Surrogate-model predictions

We ran ML-HSE06 on the $\mathrm{Na_{B}}$-$\mathrm{Cl_{i}}$ associate in c-boron nitride (remark: shallow levels aren't counted) and found that its (−1/0) thermodynamic transition level above the valence band edge is 1.42 eV.
When the $\mathrm{Re_{Mo}}$-$\mathrm{W_{Mo}}$ associate in 2H-molybdenum disulphide is calculated with surrogate HSE06 (remark: shallow levels aren't counted), the (0/+1) thermodynamic transition level above the valence band edge is 0.98 eV.
When Sc on Al's site next to interstitial Na in alpha-Al2O3 [R-3c] is calculated with ML-predicted HSE06 (remark: shallow levels aren't counted), the (+1/+2) thermodynamic transition level above the valence band edge is 0 eV.
When the $\mathrm{Cu_{Zn}}$-$\mathrm{C_{i}}$ associate in wurtzite zinc oxide [P6$_{3}$mc] is calculated with ML-estimated HSE06 (remark: shallow levels aren't counted), the (+1/+2) thermodynamic transition level above the valence band edge is 0.96 eV.
When the $\mathrm{Mo_{Ga}}$-$\mathrm{Li_{i}}$ associate in monoclinic gallium(III) oxide is calculated with ML-HSE06 (remark: shallow levels aren't counted), the (+3/+4) thermodynamic transition level above the valence band edge is 1.05 eV.
When the $\mathrm{Sc_{Zr}}$-$\mathrm{N_{i}}$ associate in HZO [Pc] (alloy with ordered site occupancy) is calculated with ML-predicted HSE06 (remark: shallow levels aren't counted), the (0/+1) thermodynamic transition level above the valence band edge is 2.21 eV.
When the $\mathrm{Cu_{i}}$-$\mathrm{Mn_{i}}$ associate in hafnia [Pca2$_{1}$] is calculated with ML-HSE06 (remark: shallow levels aren't counted), the (+2/+3) thermodynamic transition level above the valence band edge is 2.54 eV.
When the $\mathrm{Pt_{Si}}$-$\mathrm{K_{i}}$ associate in c-silicon is calculated with estimated HSE06 (remark: shallow levels aren't counted), the (0/+1) thermodynamic transition level above the valence band edge is 0.53 eV.